Q: What does ML-hybrid DFT (HSE06) give for Li<sub>i</sub> in ordered inverse spinel O<sub>4</sub>SnZn<sub>2</sub> (P4<sub>1</sub>22, No. 91) (remark: further charges may be stable)?
A: The transition level above valence band (+1/0) is 3.29 eV.

Q: What does ML-DD-RSH-CAM give for V<sub>O</sub> in zinc aluminum oxide ZnAl<sub>2</sub>O<sub>4</sub> (P4<sub>1</sub>22, No. 91) (remark: further charges may be stable)?
A: The transition level above valence band (+1/0) is 4.55 eV.

Q: What does ML-r2SCAN+rVV10 with HSE06 band edges give for F on S's site in HfS2 (R-3m) (remark: further charges may be stable)?
A: The transition level above valence band (+1/0) is 1.78 eV.

Task: estimate the ML-r2SCAN+rVV10 with HSE06 band edges result for In on Cd's site in BeCd2Se3 (Cc) (remark: further charges may be stable).
Answer: transition level above valence band (+1/0) 2.20 eV